Crystal & Space group & Method & Fermi velocity vF (rms) [×10⁵ m/s] \\
\hline
Ba8Cu4Ir9Rh3O48 & P2_1/m & ML-DFT-r2SCAN & 1.0 \\